Estimated by a model fitted to DFT

crystal & functional & remark & result \\
\hline
V$_6$C$_5$(0001)/Al$_5$C$_3$N(0001) interface & estimated r²SCAN+rVV10 & this method failed a lab check: work of separation & ideal work of separation (W$_{sep}$) 2.25 J/m2 \\
Pm-3n W(110) on R-3 BaSnF6(01-12) & estimated r²SCAN+rVV10 & this method failed a lab check: work of separation & ideal work of separation (W$_{sep}$) 2.43 J/m2 \\
cubic HoHg (100)/tetragonal K2PtCl4 (201) interface & estimated r²SCAN+rVV10 & this method failed a lab check: work of separation & ideal work of separation (W$_{sep}$) 1.87 J/m2 \\
I4/mcm Fe2B(001) on P-3m1 Hf2N2S(01-11) & estimated r²SCAN+rVV10 & this method failed a lab check: work of separation & ideal work of separation (W$_{sep}$) 2.53 J/m2 \\
Fm-3m Co(110) on Fd-3m ScNi2(100) & estimated r²SCAN+rVV10 & - & ideal work of separation (W$_{sep}$) 4.17 J/m2 \\
Sb$_2$Te(0001)/ZrB$_{12}$(111) interface & estimated r²SCAN+rVV10 & - & ideal work of separation (W$_{sep}$) 1.21 J/m2 \\
Mo$_3$Ga(110)/AlTaO$_4$(010) interface & estimated r²SCAN+rVV10 & this method failed a lab check: work of separation & ideal work of separation (W$_{sep}$) 1.9 J/m2 \\
HfN(100)/TiW(111) [bcc (111)] interface & estimated r²SCAN+rVV10 & - & ideal work of separation (W$_{sep}$) 3.63 J/m2 \\
P4/mmm FePt(100) on P63mc ZnS(0001)A [4H polytype] & estimated r²SCAN+rVV10 & this method failed a lab check: work of separation & ideal work of separation (W$_{sep}$) 1.32 J/m2 \\
Ir(100)/VFeSb(100) interface & estimated r²SCAN+rVV10 & this method failed a lab check: work of separation & ideal work of separation (W$_{sep}$) 4.28 J/m2 \\
PtGe(001)/AlAs(100) interface & estimated r²SCAN+rVV10 & this method failed a lab check: work of separation & ideal work of separation (W$_{sep}$) 1.88 J/m2 \\
CuPd(110) deposited on TiSi(001) (FeB structure) & estimated r²SCAN+rVV10 & this method has passed no lab check, and failed one on pairs that react & separation work 3.66 J/m2 \\